crystal & symmetry & system & functional & remark & result \\
\hline
melt-quenched amorphous Ta-Pb-O (cation ratio Ta:Pb = 92:8) & - & - & ML-r2SCAN with HSE06's shift & a learned potential made the glass; this method failed a lab check & predicted Eg (Tauc) 4.54 eV \\
melt-quenched amorphous potassium germanium oxide (K₀.₇₃Ge₀.₂₇O₀.₉₀₅) & - & - & ML-DFT-r2SCAN & a learned potential made the glass & zero-frequency dielectric constant 8.8 \\
Ba₂PdF₆(100) [Cmce] covered by NdNbO₄(010) [C2/c] & - & - & ML-r2SCAN+rVV10 & this method failed a lab check & work of separation 1.10 J m-2 \\
AgBiTeS & P63mc & - & ML-r2SCAN+rVV10 & - & CBM effective mass 0.216 m0 \\
interface of PbTiO₃ with KTa₀.₇₅Nb₀.₂₅O₃, strained to K₀.₅Ag₀.₅NbO₃ (001) & - & - & an ML model of a dielectric-dependent hybrid+SOC & this method failed a lab check & conduction band offset of the second layer with respect to the first layer -0.06 eV \\
Ga8As7Sb & F-43m & Fe on Sb's site & ML-DD-RSH-CAM & further charges may be stable & (0/-) defect level above the top of the valence band 0.14 eV \\
SeRu3Rh2 & Cmmm & - & ML-DFT-r2SCAN & - & r2SCAN plasma frequency 5.07 eV \\
Sr₁₃Ti₄Sn₁₃ & P-31m & - & ML-DFT-r2SCAN & - & predicted bandgap energy 0.00 eV \\
Rb6In3N5 & Cmce & - & ML-r2SCAN+rVV10 & - & predicted bandgap energy 0.81 eV \\
Na₄SnH₆ & R-3c & - & ML-DFT-HSE06 & - & high-frequency dielectric constant 3.79 \\
ZnGaAu5 & Pbca & - & ML-DFT-r2SCAN & - & plasma energy ħω_p 6.07 eV \\
interface of Hg₀.₅₆₂₅Mg₀.₄₃₇₅S₀.₆₂₅Se₀.₃₇₅ with GaAsP (P content 18.75%), strained to InP (110) & - & - & ML-HSE06+SOC & this method failed a lab check & valence band offset of the first layer with respect to the second layer -1.08 eV \\